non-crystalline B-Zr-Ta (33 at.% Zr and 19 at.% Ta, balance B) / ML-r2SCAN (remark: a learned potential made the glass) / mass density ρm: 8.29 g/cm3
Co6GeMo (P-6m2) / ML-r2SCAN / E_form: 0.10 eV/atom
B2CrTa2 (P4/mbm), neutral V_Ta, Ta-rich / ML-r2SCAN / formation enthalpy: 4.79 eV
O7STe2 (Pmn21), Cu_i / ML-r2SCAN+rVV10 with HSE06 band edges (remark: further charges may be stable) / (-1/0) CTL above the VBM: 3.30 eV
amorphous Ti37Al35La20Sc8 oxide / ML-r2SCAN (remark: a learned potential made the glass) / form. energy: -3.26 eV/atom
MgNb2Sn2 (P-3m1), (10-11) facet / ML-r2SCAN / WF: 4.09 eV
amorphous SiO2/HfO2 with an oxide layer of 75% Sm and 25% Ga / ML-r2SCAN (remark: a learned potential made the glass; this method failed a lab check; the HfO2 is largely crystalline) / ΔVt: -0.390 V
P4/nmm BiOF(001) on F-43m CuBr(110) / ML-r2SCAN+rVV10 with HSE06 band edges / ΔEv (film relative to the substrate): -2.62 eV
non-crystalline SiS9 / an ML model of a learned potential / ρ_mass: 1.88 g/cm3
C10H21ClN2O (P21) / ML-r2SCAN+rVV10 / conduction-band effective mass: 4.2 m0
K2O4SiSr (P3121) / ML-r2SCAN / bulk modulus K: 63 GPa
non-crystalline Se-Hf-As (40 at.% Hf and 11 at.% As, balance Se) / ML-r2SCAN (remark: a learned potential made the glass) / low-frequency dielectric constant: 18.5
TaRuAs (P-62m), (10-11) surface / ML-r2SCAN / WF: 4.25 eV
Na4O10Si3Sn (Aem2) / ML-r2SCAN+rVV10 / bulk modulus K: 80 GPa
Al5Cr2NaO16Sr2 (P-1), neutral V_O, O-rich / ML-r2SCAN / formation enthalpy: 2.55 eV
Pt (Fm-3m), dilute Ti solute / ML-r2SCAN / solution energy relative to the elemental solute: -4.15 eV